Estimates, from a fitted model

Columns: ML-estimated S-wave velocity [km/s]; ML-estimated Debye temperature [K]; ML-estimated thermal conductivity [W/(cm K)]
Ti2CSe, 4.36, 621, 0.212
intermetallic Fe$_{0.9}$Ru$_{0.1}$, 3.16, 438, 0.416
intermetallic DyMo$_2$, 2.15, 264, 0.233
CeNb2, 1.58, 168, 0.115
intermetallic HfSc$_2$, 2.42, 276, 0.140
Ta$_2$CPt, 2.64, 325, 0.208
intermetallic GdNi$_{0.9}$Ir$_{0.1}$, 1.76, 218, 0.132
calcium strontium nitride (Ca$_{0.92}$Sr$_{0.08}$N), 3.73, 439, 0.0333
Cs$_4$Bi$_3$I$_{13}$O$_{36}$, 1.65, 193, 0.0077
NdAsPt, 2.08, 244, 0.073
silver hydride (AgH), 1.60, 233, 0.0347
intermetallic Zr$_{0.7}$Pr$_{0.3}$, 1.93, 210, 0.090
Zn$_5$As$_3$O, 2.48, 277, 0.0180
Mg2Ge0.44Sn0.55Bi0.01, 3.23, 393, 0.0374
Ga4O3, 3.01, 396, 0.0432
Tb0.94Dy0.06 [P63/mmc], 1.69, 172, 0.069
SrHo$_6$Cl$_2$O$_{17}$, 2.64, 363, 0.0168
Yb2Zr, 1.48, 155, 0.061
Ag$_2$Se$_{0.98}$O$_{0.02}$, 1.26, 157, 0.00339
cadmium manganese antimonide (CdMnSb$_2$), 1.85, 200, 0.113
GeTe0.98Se0.02, 1.89, 214, 0.0164
intermetallic Co$_{0.97}$Rh$_{0.03}$, 3.07, 446, 1.18
AlAs0.04Sb0.96, 2.69, 299, 0.265
B$_4$Al, 6.9, 947, 1.14
nickel tin antimonide (Ni$_4$Sn$_{7.9}$Sb$_{4.1}$), 2.22, 249, 0.364
lithium cesium iodide (LiCs$_2$I$_3$), 1.27, 126, 0.0055
yttrium aluminum oxide (Y$_3$AlO$_6$), 3.91, 535, 0.0477
Sb$_2$Zn, 2.10, 233, 0.0401
intermetallic LaCe$_{12}$, 1.37, 134, 0.078
SrBr$_{0.1}$Cl$_{1.9}$, 2.20, 241, 0.0150
zirconium oxide (Zr$_4$O$_3$), 3.63, 442, 0.087
Ti2GaO, 3.63, 469, 0.165